Q: What does an ML model of a dielectric-dependent hybrid with spin–orbit coupling give for the SrHfO3/BaGe0.75Ti0.25O3 heterojunction, pseudomorphic on KTa0.5Nb0.5O3(001) (remark: this method failed a lab check)?
A: The valence band offset ΔE_v (positive if lower in BaTi0.25Ge0.75O3) is -0.6 eV.

Q: What does an ML model of a dielectric-dependent hybrid with spin–orbit coupling give for CaHf0.75Sn0.25O3/PbSn0.25Ti0.75O3 on Ba0.5Pb0.5HfO3(001) (remark: this method failed a lab check)?
A: The valence band offset ΔE_v (positive if lower in PbSn0.25Ti0.75O3) is -1.3 eV.

Task: estimate the ML model of a dielectric-dependent hybrid with spin–orbit coupling result for the SrSn0.75Zr0.25O3/CaSnO3 heterojunction, pseudomorphic on SrHfO3(001) (remark: this method failed a lab check).
Answer: valence band offset ΔE_v (positive if lower in CaSnO3) 0.1 eV

Task: estimate the ML model of a dielectric-dependent hybrid with spin–orbit coupling result for the β-AlGaO3/β-Ga2O3 heterojunction, pseudomorphic on β-Al1.25Ga0.75O3(010) (remark: this method failed a lab check).
Answer: valence band offset ΔE_v (positive if lower in β-Ga2O3) 0.0 eV

Task: estimate the ML model of a dielectric-dependent hybrid with spin–orbit coupling result for the Ag0.5Na0.5NbO3/NaSbO3 heterojunction, pseudomorphic on LaGaO3(001) (remark: this method failed a lab check).
Answer: valence band offset ΔE_v (positive if lower in NaSbO3) 1.6 eV

Q: What does an ML model of a dielectric-dependent hybrid with spin–orbit coupling give for the SrGe0.5Sn0.5O3/NaSbO3 heterojunction, pseudomorphic on Ca0.5Pb0.5Zr0.5Ge0.5O3(001) (remark: this method failed a lab check)?
A: The valence band offset ΔE_v (positive if lower in NaSbO3) is 0.4 eV.

Q: What does an ML model of a dielectric-dependent hybrid with spin–orbit coupling give for the SrHfO3/LaSc0.5Al0.5O3 heterojunction, pseudomorphic on KNbO3(001) (remark: this method failed a lab check)?
A: The valence band offset ΔE_v (positive if lower in LaAl0.5Sc0.5O3) is -0.5 eV.

Q: What does an ML model of a dielectric-dependent hybrid with spin–orbit coupling give for the SrSnO3/BaTi0.75Sn0.25O3 heterojunction, pseudomorphic on BaHf0.75Sn0.25O3(001) (remark: this method failed a lab check)?
A: The valence band offset ΔE_v (positive if lower in BaSn0.25Ti0.75O3) is -0.6 eV.

Q: What does an ML model of a dielectric-dependent hybrid with spin–orbit coupling give for the β-Ga1.75In0.25O3/β-Ga1.25Al0.75O3 heterojunction, pseudomorphic on β-AlGaO3(−201) (remark: this method failed a lab check)?
A: The valence band offset ΔE_v (positive if lower in β-Al0.75Ga1.25O3) is 0.3 eV.

Q: What does an ML model of a dielectric-dependent hybrid with spin–orbit coupling give for LaAl0.75Ga0.25O3/YScO3 on LSAT(001) (remark: this method failed a lab check)?
A: The valence band offset ΔE_v (positive if lower in YScO3) is 0.0 eV.

Task: estimate the ML model of a dielectric-dependent hybrid with spin–orbit coupling result for Sr0.5Pb0.5Zr0.25Ti0.75O3/CaSnO3 on Ca0.5Pb0.5HfO3(001) (remark: this method failed a lab check).
Answer: valence band offset ΔE_v (positive if lower in CaSnO3) 1.7 eV

Task: estimate the ML model of a dielectric-dependent hybrid with spin–orbit coupling result for the β-Al1.25In0.25Ga0.5O3/β-Al0.75In0.5Ga0.75O3 heterojunction, pseudomorphic on β-Ga2Te3(010) (remark: this method failed a lab check).
Answer: valence band offset ΔE_v (positive if lower in β-Al0.75In0.5Ga0.75O3) -0.2 eV

Q: What does an ML model of a dielectric-dependent hybrid with spin–orbit coupling give for the β-In0.5Al0.5GaO3/β-In0.25Al0.75GaO3 heterojunction, pseudomorphic on β-Al0.25In0.25Ga1.5O3(010) (remark: this method failed a lab check)?
A: The valence band offset ΔE_v (positive if lower in β-Al0.75In0.25GaO3) is 0.2 eV.

Task: estimate the ML model of a dielectric-dependent hybrid with spin–orbit coupling result for the SrSnO3/BiSc0.75Al0.25O3 heterojunction, pseudomorphic on SrTiO3(001) (remark: this method failed a lab check).
Answer: valence band offset ΔE_v (positive if lower in BiAl0.25Sc0.75O3) -1.7 eV

Task: estimate the ML model of a dielectric-dependent hybrid with spin–orbit coupling result for the Sr0.5Ba0.5HfO3/SrTi0.5Sn0.5O3 heterojunction, pseudomorphic on BaSnO3(001) (remark: this method failed a lab check).
Answer: valence band offset ΔE_v (positive if lower in SrSn0.5Ti0.5O3) -0.2 eV

Q: What does an ML model of a dielectric-dependent hybrid with spin–orbit coupling give for the LaLu0.25Al0.75O3/YScO3 heterojunction, pseudomorphic on NdGaO3(001) (remark: this method failed a lab check)?
A: The valence band offset ΔE_v (positive if lower in YScO3) is 0.2 eV.

Q: What does an ML model of a dielectric-dependent hybrid with spin–orbit coupling give for La0.5Y0.5LuO3/SrSnO3 on LaScO3(001) (remark: this method failed a lab check)?
A: The valence band offset ΔE_v (positive if lower in SrSnO3) is 1.2 eV.

Task: estimate the ML model of a dielectric-dependent hybrid with spin–orbit coupling result for NaSbO3/NaNb0.75Sb0.25O3 on NaNbO3(001) (remark: this method failed a lab check).
Answer: valence band offset ΔE_v (positive if lower in NaNb0.75Sb0.25O3) -0.5 eV

Task: estimate the ML model of a dielectric-dependent hybrid with spin–orbit coupling result for the β-Al1.25In0.25Ga0.5O3/β-Al0.5In0.25Ga1.25O3 heterojunction, pseudomorphic on β-Ga2O3(010) (remark: this method failed a lab check).
Answer: valence band offset ΔE_v (positive if lower in β-Al0.5In0.25Ga1.25O3) -0.2 eV

Task: estimate the ML model of a dielectric-dependent hybrid with spin–orbit coupling result for the La0.5Bi0.5Sc0.5In0.5O3/KSb0.5Nb0.5O3 heterojunction, pseudomorphic on BaTi0.5Ge0.5O3(001) (remark: this method failed a lab check).
Answer: valence band offset ΔE_v (positive if lower in KNb0.5Sb0.5O3) 1.2 eV

Task: estimate the ML model of a dielectric-dependent hybrid with spin–orbit coupling result for the NaSb0.5Ta0.5O3/CaTiO3 heterojunction, pseudomorphic on SrSnO3(001) (remark: this method failed a lab check).
Answer: valence band offset ΔE_v (positive if lower in CaTiO3) -0.5 eV

Task: estimate the ML model of a dielectric-dependent hybrid with spin–orbit coupling result for the Pb0.5Ca0.5ZrO3/KSb0.25Ta0.75O3 heterojunction, pseudomorphic on KTa0.25Nb0.75O3(001) (remark: this method failed a lab check).
Answer: valence band offset ΔE_v (positive if lower in KTa0.75Sb0.25O3) 1.4 eV

Q: What does an ML model of a dielectric-dependent hybrid with spin–orbit coupling give for the Bi0.5La0.5ScO3/LaSc0.5Al0.5O3 heterojunction, pseudomorphic on PbHfO3(001) (remark: this method failed a lab check)?
A: The valence band offset ΔE_v (positive if lower in LaAl0.5Sc0.5O3) is 0.6 eV.

Q: What does an ML model of a dielectric-dependent hybrid with spin–orbit coupling give for the β-AlGa0.75In0.25O3/β-Al0.25In0.25Ga1.5O3 heterojunction, pseudomorphic on β-In0.5Ga1.5O3(−201) (remark: this method failed a lab check)?
A: The valence band offset ΔE_v (positive if lower in β-Al0.25In0.25Ga1.5O3) is -0.2 eV.